Estimates, from a fitted model

# ML-estimated band gap [eV]; ML-estimated thermal conductivity [W/(cm K)]; ML-estimated enthalpy of formation from the elements [eV/atom]; ML-estimated ε_∞
Fe$_{0.3}$Eu$_{2.7}$Bi$_{4}$S$_{9}$ | 1.07 0.0078 -1.1 9.9
AgAlGeS$_{4}$ | 3.08 0.008 -0.73 5.4
CsS$_{4}$ | 2.46 0.009 -0.55 3.93
Sr2Zn0.96Mg0.04WO6 | 3.66 0.026 -2.7 4.25
Li$_{0.64}$As$_{0.1}$Se$_{2.36}$ | 1.58 0.009 -0.41 6.9
Ni$_{0.4}$Cu$_{1.6}$O | 2.32 0.040 -0.69 6.8
Cu$_{2}$ZnSn$_{0.52}$Ge$_{0.48}$S$_{4}$ | 1.75 0.029 -0.58 7.1
Ho$_{2}$Te$_{0.1}$Ti$_{1.9}$O$_{7}$ | 3.52 0.018 -3.6 5.0
KPdBr$_{4}$ | 1.62 0.009 -1.0 4.12
Ca$_{2}$SiSe$_{4}$ | 2.82 0.016 -1.6 4.99
CrSeBr (chromium selenide bromide) | 1.33 0.037 -0.9 7.5
Sc$_{0.5}$Be$_{0.5}$N | 1.90 0.19 -1.5 6.9
SrGe3PdI4O18 | 2.29 0.018 -1.1 3.62
Cs$_{2}$OsCl$_{6}$ (cesium hexachloroosmate) | 1.73 0.0075 -1.5 3.34
InH$_{2}$I$_{5}$ | 2.44 0.008 -0.35 4.47
Cs$_{2}$BaHf$_{3}$S$_{8}$ (P2$_{1}$2$_{1}$2$_{1}$, No. 19) | 2.03 0.008 -1.9 5.1
Ag$_{2}$P$_{4}$O$_{11}$ | 4.86 0.020 -2.0 2.72
Na0.15K0.85AsSe2 | 1.91 0.0078 -0.66 5.9
K$_{2}$SiF$_{5.7}$Cl$_{0.3}$ | 8.85 0.013 -3.3 1.86
Eu$_{2}$C$_{0.95}$Se$_{0.05}$O$_{2}$Cl$_{2}$ | 2.67 0.018 -2.5 3.30
Ho$_{0.9}$Tm$_{0.1}$VO$_{4}$ | 3.73 0.069 -3.2 3.99
Sr$_{2}$Ce$_{2}$YVS$_{9}$ | 1.37 0.008 -2.1 6.1
SrNd2Te4 | 1.44 0.011 -1.7 8.2
Sr$_{1.94}$Mg$_{0.06}$BaReO$_{6}$ | 0.88 0.016 -2.7 6.8
Ga$_{0.832}$In$_{0.168}$As$_{0.13}$Sb$_{0.87}$ | 0.57 0.050 -0.21 14.5
TmBr$_{3}$ (thulium(III) bromide) | 5.11 0.013 -2.2 3.41
R-3 TiZn0.13Cu0.87O3 | 1.99 0.031 -2.3 5.8
Al$_{0.8}$Ga$_{0.2}$N | 5.32 0.27 -1.5 4.32
Al2FeS4 | 1.93 0.028 -1.2 5.9
EuCdSnS$_{4}$ | 2.22 0.013 -1.2 5.7
GeI$_{3.68}$F$_{0.32}$ (Pa-3, No. 205) | 2.40 0.0049 -0.43 5.0
CaSbClO$_{2}$ | 3.78 0.019 -2.3 3.71